B vacancy in B2O3 in C2/m was studied in ML-r2SCAN meta-GGA (remark: further charges may be stable), where its transition level above valence band (0/-1) equals 2.1 eV.
the V-ended V2AlC (0001) (211 MAX type)/CoAl (110) interface was studied in ML-r2SCAN+rVV10 (remark: this method failed a lab check), where its work of separation equals 5.0 J/m².
Within ML-r2SCAN meta-GGA, SnNbO4 in Cm is found to have a hole mass of 2.0 m_e.
cubic Sr6Pt13Al4 in #229 was studied in ML-r2SCAN meta-GGA, where its mean linear thermal expansion at 300 K equals 11 ppm/K.
Within ML-r2SCAN meta-GGA, Ir as a dilute alloying solute in cubic niobium metal in #229 is found to have a heat of solution from its element of -1.8 eV.
a P-3m1 TiSe2 (0001)/P2_1/c Co2Al9 (001) stack was studied in ML-r2SCAN+rVV10 (remark: this method failed a lab check), where its work of separation equals 1.2 J/m².
H vacancy in C8H8O2 in P21/c was studied in ML-r2SCAN+rVV10 with HSE06 band edges (remark: further charges may be stable), where its transition level above valence band (+1/0) equals 1.2 eV.
Within ML-r2SCAN meta-GGA, C22Fe52Ta26 glass (remark: a learned potential made the glass) is found to have a density of 10.8 g/cm³.
Li(Mg) in trigonal magnesium telluride in #154 was studied in ML-r2SCAN+rVV10 with HSE06 band edges (remark: further charges may be stable), where its transition level above valence band (0/-1) equals 0.6 eV.
tetragonal Ag2CdTiSe4 in #82 was studied in ML-G0W0 with spin-orbit coupling, where its predicted band gap equals 1.7 eV.
monoclinic Na2HgGeS4 in #9 was studied in ML-r2SCAN meta-GGA, where its mean lattice thermal conductivity with one isotope of each element at 300 K by the Boltzmann equation in r2SCAN equals 0.5 W/(m K).
Zr3HfZn2 in Cmmm was studied in ML-r2SCAN meta-GGA, where its plasma frequency equals 2.8 eV.